A fitted model's guesses for possibly hypothetical materials

Within ML-r2SCAN meta-GGA, N₃SbSr₂ (C2/m, No. 12) is found to have an electronic permittivity by r2SCAN of 6.43.

Na3Lu3(FeO3)4 (P63mc) was studied in ML-HSE06 hybrid DFT, where its electronic permittivity equals 3.85.

Br₃₂Ca₃Hg₂₁O₈ (Pm, No. 6) was studied in ML-r2SCAN meta-GGA, where its electronic permittivity by r2SCAN equals 4.31.

Within ML-r2SCAN meta-GGA, BaZrSi2O7 (P1) is found to have an electronic permittivity of 3.18.

AlIn₂K₂Sb₉ (I4̄2m, No. 121) was studied in ML-HSE06 hybrid DFT, where its electronic permittivity equals 12.7.

Within ML-HSE06 hybrid DFT, Br₆Cs₂Po (Fm3̄m, No. 225) is found to have an electronic permittivity of 3.75.

Within ML-HSE06 hybrid DFT, S₂Sb (P2₁, No. 4) is found to have an electronic permittivity of 9.4.

Cs₂O₆SrTe₂ (R3̄m, No. 166) was studied in ML-HSE06 hybrid DFT, where its electronic permittivity equals 2.94.

Within ML-r2SCAN meta-GGA, BrHgTe (Pca2₁, No. 29) is found to have an electronic permittivity of 7.70.

O₆SbTlZn₂ (R3, No. 146) was studied in ML-HSE06 hybrid DFT, where its electronic permittivity equals 4.56.

F₁₁Li₂Pd₂S₃Sc₃ (P1̄, No. 2) was studied in ML-r2SCAN meta-GGA, where its electronic permittivity equals 4.49.

Within ML-r²SCAN and r²SCAN+rVV10, AsBaCaMgP (P2₁/m, No. 11) is found to have an electronic permittivity of 7.64.

Within ML-r²SCANh, MoS₁₂Sr₃W₂ (P2, No. 3) is found to have an electronic permittivity of 5.79.

Mg₉Rb₆S₁₃Zn (P321, No. 150) was studied in ML-r2SCAN meta-GGA, where its electronic permittivity by r2SCAN equals 3.64.

Within ML-r²SCAN+U, Mn₂O₄W (P6₃/mmc, No. 194) is found to have an electronic permittivity of 5.83.

Ni₂O₇Sn₂Sr (I4/mmm, No. 139) was studied in ML-r²SCANh, where its electronic permittivity equals 4.12.

Within ML-r2SCAN meta-GGA, FNaO₆Sr₆ (R3̄, No. 148) is found to have an electronic permittivity by r2SCAN of 3.21.

Within ML-r2SCAN meta-GGA, HfO₄SrZn (P6₃/mmc, No. 194) is found to have an electronic permittivity of 3.68.

Sn2SeS (P-4m2) was studied in ML-r2SCAN meta-GGA, where its electronic permittivity by r2SCAN equals 14.1.

Within ML-HSE06 hybrid DFT, Mn₇Mo₁₁O₅₂P₅ (P3̄m1, No. 164) is found to have an electronic permittivity of 3.55.

Within ML-HSE06 hybrid DFT, Ac₆O₂₀P₄Sr (P1̄, No. 2) is found to have an electronic permittivity of 3.19.

Within ML-r2SCAN meta-GGA, CaMgN₈Si₅ (Cc, No. 9) is found to have an electronic permittivity of 4.10.

PbS₃Zr (Cm, No. 8) was studied in ML-HSE06 hybrid DFT, where its electronic permittivity equals 8.3.

Ge₂O₁₄PtSr₈ (C2, No. 5) was studied in ML-r2SCAN meta-GGA, where its electronic permittivity equals 3.74.

Within ML-r²SCAN+rVV10 and PBEsol+U, MgBeTe2 (P41212) is found to have an electronic permittivity of 6.26.

Ag₃Ir₃S₂Se₄ (P1, No. 1) was studied in ML-HSE06 hybrid DFT, where its electronic permittivity equals 11.1.

AgRb₂Sb (Cmcm, No. 63) was studied in ML-HSE06 hybrid DFT, where its electronic permittivity equals 6.02.

Within ML-r2SCAN meta-GGA, Cs₄O₄Th (C2/m, No. 12) is found to have an electronic permittivity by r2SCAN of 3.51.

Within ML-HSE06 hybrid DFT, K3Pb5ThF17 (P1) is found to have an electronic permittivity of 2.73.

Within ML-r2SCAN meta-GGA, H₆O₅Si₄ (P321, No. 150) is found to have an electronic permittivity by r2SCAN of 2.39.

Within ML-HSE06 hybrid DFT, InS₃Sb (Cmc2₁, No. 36) is found to have an electronic permittivity of 8.7.

Within ML-r2SCAN meta-GGA, BiSe₅Sr₂Y (P1̄, No. 2) is found to have an electronic permittivity by r2SCAN of 7.16.